A neutral Co vacancy in Mg9Be3Co8Te3Ru (Imm2) (Co-rich) was studied in ML-r2SCAN meta-GGA, where its formation energy equals 0.2 eV. Within ML-r2SCAN+rVV10, monoclinic K9Ta2VS12 (P21) is found to have a formation enthalpy of -1.4 eV atom⁻¹. Within ML-r2SCAN meta-GGA, the Li–H antisite pair in orthorhombic Li7AsHN (C2221) (charge: 0) is found to have a defect formation energy E_form of a closely spaced antisite pair of 1.0 eV. A neutral O vacancy in Sc2Hf3CO2 (Fmmm) (O-rich) was studied in ML-r2SCAN meta-GGA, where its formation energy equals 6.3 eV. Within ML-r2SCAN meta-GGA, the (10-10) surface of Re4N (R-3m) is found to have a WF of 5.0 eV. The Ge–Si antisite pair in rhombohedral GeSiP2 (R3m) (charge: 0) was studied in ML-r2SCAN meta-GGA, where its defect formation energy E_form of a closely spaced antisite pair equals 0.0 eV. Within ML-r2SCAN and r2SCAN+rVV10, tetragonal KNaCdSnS4 (I-4) is found to have a static k value of 8. Within ML-r2SCAN meta-GGA, tetragonal SnLaB12 (P4/mmm) is found to have a bulk modulus B of 160 GPa. Within ML-r2SCAN meta-GGA, orthorhombic Ti2Pt3Ag (Pmma) is found to have a formation enthalpy of -0.8 eV atom⁻¹. Within ML-r2SCAN+rVV10, Te46Se35As19 glass (remark: a learned potential made the glass) is found to have a Young's modulus E of 17 GPa. CaMg5Cu2 (Immm) was studied in ML-r2SCAN meta-GGA, where its bulk modulus B equals 44 GPa. orthorhombic Mg4CSeO6F4 (Fdd2) was studied in ML-r2SCAN+rVV10 (remark: without LO-TO splitting), where its highest-frequency Γ mode without LO–TO splitting equals 1502 1/cm. Within ML-r2SCAN meta-GGA, orthorhombic Y4TiCoB9O23 (Pnma) is found to have a predicted energy band gap of 2.0 eV. Within ML-r2SCAN meta-GGA, trigonal CsAsP2O8 (P-3) is found to have a CBM effective mass of 1.5 m₀. the amorphous HfO1.71N0.19–silicon interface was studied in ML-r2SCAN with hybrid band edges (remark: a learned potential made the glass; this method failed a lab check), where its conduction band offset ΔE_c (positive if lower in Si) equals 1.4 eV. Within ML-r2SCAN+U, monoclinic Rb2MoCl2F4 (C2/m) is found to have a bulk modulus B of 18 GPa. Within ML-r2SCAN meta-GGA, orthorhombic BaSrMnS3 (Pnma) is found to have a CBM effective mass of 0.7 m₀. 1L-TiS3/tantalum disulfide was studied in ML-r2SCAN+rVV10 with HSE06 band edges (remark: this method failed a lab check), where its Φ_Bn equals 0.9 eV. the hexagonal Ta2WS6 (11-22) surface (P63/mcm) was studied in ML-optB86b-vdW, where its WF equals 5.4 eV. Within ML-r2SCAN meta-GGA, an isolated Cr solute atom in ω-hafnium is found to have a solution energy referenced to the solute's elemental chemical potential of 0.9 eV. amorphous Si78H15Ti7 at 2.503 g/cm³ was studied in ML-r2SCAN+rVV10 (remark: a learned potential made the glass), where its ΔE_form equals 0.2 eV atom⁻¹. Within an ML model of a learned potential, amorphous Si66La14Ta12Ti8 oxynitride with 5% N is found to have a mass density (ρ) of 3.5 g/cc. cubic YNi4Au3O12 (Im-3) was studied in ML-HSE06 hybrid DFT, where its predicted energy band gap equals 0.0 eV. NiAu2SnO4 (Pnnm) was studied in ML-HSE06 hybrid DFT, where its predicted energy band gap equals 1.2 eV. the monoclinic Cu2CdSiTe3O (010) surface (Cm) (from the bulk band edges) was studied in ML-HSE06 hybrid DFT, where its VBM depth below vacuum equals 5.4 eV. Within ML-r2SCAN meta-GGA, orthorhombic Mn4V6Te2As3 (Pnma) is found to have a shear modulus μ of 47 GPa. A dilute V solute in Mo (Im-3m) was studied in ML-r2SCAN meta-GGA, where its solution energy referenced to the solute's elemental chemical potential equals -0.5 eV. Within ML-r2SCAN with HSE06 band edges, a CuAl/H-terminated diamond (001) Schottky contact (remark: this method failed a lab check) is found to have a Φ_Bn of 4.9 eV. The (100) surface of Sr3SnP3 (P21/c) (from the bulk band edges) was studied in ML-HSE06 hybrid DFT, where its VBM depth below vacuum equals 3.2 eV. Within ML-r2SCAN with HSE06 band edges, an Yb3Si5/N-terminated diamond (001) Schottky contact (remark: this method failed a lab check) is found to have a Φ_Bn of 3.3 eV. Within ML-r2SCAN meta-GGA, the (100) surface of Mo3Zn7 (Im-3m) is found to have a surface energy σ of 1.9 J/m^2. tetragonal MgNbCo2 (P4/mmm) was studied in ML-r2SCAN meta-GGA, where its plasma frequency ω_p equals 3.2 eV.